Values estimated by a neural network for known or invented materials (not calculations).

We ran ML-r2SCAN+U+rVV10 on Sr2CoUO6 (P21/c) and found that its bulk elastic modulus is 131 GPa.